# Machine-learning estimates for possibly hypothetical materials

compound, symmetry, functional, heat of formation [eV per atom]
PuBiCl6, Pm, ML-r2SCAN+rVV10, -1.80
Ir2CoO4, Fd-3m, ML-r2SCAN+U, -0.84